About these data: all values are estimated by a machine-learned model of the named method and are neither calculated nor measured. Some random noise has been added.

In the ML-r2SCAN description of the Ru (hcp)/Si(110) interface with B substituting for Si (remark: an idealized interface), the interface segregation energy is -1.1 eV.
Next is an interface between Rh (fcc) and Si(001) containing the F interstitial (remark: an idealized interface), where ML-r2SCAN puts the interfacial dopant segregation energy at about -2.0 eV.
Applied to Na at an interstitial site where Mo meets SiGe(110) (remark: an idealized interface), ML-r2SCAN gives the segregation energy as about -1.63 eV.
Checked the ML-r2SCAN bulk-to-interface segregation energy for Mn at an interstitial site in the interfacial region of Ti$_2$AlC/Ge(001) (remark: an idealized interface) and got about -2.7 eV.
Modelling Au on Ge(001) with substitutional Ga on the Ge site at the interface (remark: an idealized interface) with ML-r2SCAN, one finds that the best-site segregation energy is about -0.2 eV.
Modelling ScNi$_2$ (relaxed from COD 1522484) on Ge(110) with an interstitial F atom at the interface (remark: an idealized interface) with ML-r2SCAN, one finds that the energy of segregation (dopant at the optimal interface site minus dopant in the semiconductor) is -1.80 eV.
Within ML-r2SCAN, the interfacial dopant segregation energy for Al occupying one Si site at the interface of Si(001) with an overlayer of WSi$_2$ (remark: an idealized interface) comes to -1.25 eV.
With the ML-r2SCAN functional, the segregation energy (dopant energy at the best interface site minus that inside the semiconductor) for an extra F atom between lattice sites sitting between the NbGe$_2$ film and the Ge(110) surface (remark: an idealized interface) works out to -1.09 eV.
With ML-r2SCAN, the best-site segregation energy (interface minus semiconductor interior) for MoNi$_3$ on Si(110) with an interstitial Ta atom at the interface (remark: an idealized interface) is about -3.5 eV.
For an extra Mo atom between lattice sites at an interface site in the V$_3$Ge/Si(001) stack (remark: an idealized interface), the ML-r2SCAN segregation energy (minimum dopant energy over interface sites minus its energy within the semiconductor) is about -2.4 eV.
